A machine-learned model estimated all of the following values to approximate the stated functional; they are not calculations or measurements. Some random noise has been added.

We consider Bi at a site normally held by Si at the interface between Tm and SiGe(001) (remark: an idealized interface), for which the surrogate r2SCAN segregation energy per dopant atom is -1.3 eV.
In this work, the relaxed interfacial work of separation for an interface holding 5.0 atoms of H per square nanometre between Ru(0001) and OsO2(110) (rutile structure) (remark: this method has passed no lab check, and failed one on pairs that react) at the surrogate r2SCAN+rVV10 level is 1.9 J/m2.
Here the pair binding energy for the nearest-neighbour configuration of Cr on the Si sublattice and substitutional Y on the N site in Si2N2O (Cmc21) (remark: all defects neutral) is given by surrogate HSE06 as 0.8 eV.
This section concerns the NiAl(110)/bixbyite-type Sc2O3(110) interface after the addition of F at 5.9 atoms per nm² (remark: not checked against measurements), whose relaxed interfacial work of separation in surrogate r2SCAN is 0.8 J/m².
Method: surrogate HSE06; property: binding energy (drop in energy from two distant neutral defects to one neutral pair); structure: a single Mn interstitial in the first coordination shell of H at an interstitial site in ZnSe (F-43m); value: about 1.8 eV.
When interstitial Cr at the interface between Y and Si(111) (remark: an idealized interface) is treated with surrogate r2SCAN, the interface segregation energy is -1.2 eV.
The surrogate HSE06 functional places the interstitial binding energy (relative to the existing neutral cluster and a distant neutral interstitial, positive if bound) for interstitial W trapped by the vacancy-centred TeV cluster in Ge (Fd-3m) at 2.35 eV.
